amorphous Si55Ta34Y11 oxide; an ML model of a learned potential; mass density: 4.24 g/cm^3
amorphous Si58Mo42 oxide; an ML model of a learned potential; mass density: 3.04 g/cm^3
amorphous Si68Sc32 oxide; an ML model of a learned potential; mass density: 2.59 g/cm^3
amorphous Se0.6As0.23Sb0.12Ga0.05; an ML model of a learned potential; mass density: 4.61 g/cm^3
amorphous Mg48Si47Ti5 oxynitride with 36% N; an ML model of a learned potential; mass density: 2.85 g/cm^3
amorphous Se0.56Te0.2Ga0.19Sb0.05; an ML model of a learned potential; mass density: 4.91 g/cm^3
amorphous Ta13Ga12S11Se64; an ML model of a learned potential; mass density: 4.71 g/cm^3
amorphous Ga0.53Se0.32Si0.15; an ML model of a learned potential; mass density: 4.49 g/cm^3
amorphous S0.35Ge0.33As0.32; an ML model of a learned potential; mass density: 3.85 g/cm^3
amorphous aluminum silicon oxynitride (Al0.53Si0.47O1.056N0.453); an ML model of a learned potential; mass density: 2.79 g/cm^3
amorphous GaScOx (Ga:Sc = 70:30); an ML model of a learned potential; mass density: 4.18 g/cm^3
amorphous LaAlOx (La:Al = 65:35); an ML model of a learned potential; mass density: 5.22 g/cm^3